At the ML-r²SCAN+rVV10 with HSE06 band edges level, copper(100)/1L-BiOBr (remark: this method failed a lab check) shows a barrier height Φ_Bn of -0.51 eV.
According to ML-r²SCAN+rVV10 with HSE06 band edges, monolayer BiOCl on In(101) (remark: this method failed a lab check) has a barrier height Φ_Bn of -0.31 eV.
At the ML-r²SCAN+rVV10 with HSE06 band edges level, silver(110)/1L-MoTe2 (remark: this method failed a lab check) shows a barrier height Φ_Bn of 0.40 eV.
According to ML-r²SCAN+rVV10 with HSE06 band edges, monolayer MoTe2 on NiTe2 (remark: this method failed a lab check) has a barrier height Φ_Bn of 0.74 eV.
According to ML-r²SCAN+rVV10 with HSE06 band edges, hafnium(10-10)/1L-GaTe (remark: this method failed a lab check) has a barrier height Φ_Bn of 1.20 eV.
According to ML-r²SCAN+rVV10 with HSE06 band edges, monolayer phosphorene on CoSi2(111) (remark: this method failed a lab check) has a barrier height Φ_Bn of 0.56 eV.
According to ML-r²SCAN+rVV10 with HSE06 band edges, monolayer PtTe2 on Pd(110) (remark: this method failed a lab check) has a barrier height Φ_Bn of 1.04 eV.
At the ML-r²SCAN+rVV10 with HSE06 band edges level, monolayer ZrS2 on Ta2Se (remark: this method failed a lab check) shows a barrier height Φ_Bn of 0.26 eV.